Estimates from a network trained on simulations for materials that may not exist (not calculations).

With an ML model of a learned potential, we obtain for amorphous Sb79Sc21 oxide a mass per unit volume of 4.31 g/cc.

Calculations on amorphous S8Sb7Se85 with an ML model of a learned potential yield a mass per unit volume of 4.14 g/cc.

With an ML model of a learned potential, we obtain for Ge21Mg1Se78 glass a mass per unit volume of 3.94 g/cc.

With an ML model of a learned potential, we obtain for amorphous Ge15Sb16S69 a mass per unit volume of 3.06 g/cc.

Calculations on As37Ga6Ge7Se50 glass with an ML model of a learned potential yield a mass per unit volume of 4.36 g/cc.

Calculations on amorphous Ru37Ta36Al27 oxynitride with 35% N with an ML model of a learned potential yield a mass per unit volume of 5.77 g/cc.

Calculations on 66.7MgO–25.8SiO2–7.5Al2O3 glass (mol%) with an ML model of a learned potential yield a mass per unit volume of 2.81 g/cc.

Calculations on Si0.61Sc0.39O1.451N0.236 glass with an ML model of a learned potential yield a mass per unit volume of 2.90 g/cc.

Calculations on Si0.7Sr0.25Ti0.05O1.167N0.389 glass with an ML model of a learned potential yield a mass per unit volume of 3.12 g/cc.

With an ML model of a learned potential, we obtain for 86SiO2–14TiO2 glass (mol%) a mass per unit volume of 2.27 g/cc.

With an ML model of a learned potential, we obtain for Ga24Ge14Se62 glass a mass per unit volume of 4.41 g/cc.

Calculations on amorphous Sb54Sr23Al23 oxide with an ML model of a learned potential yield a mass per unit volume of 4.26 g/cc.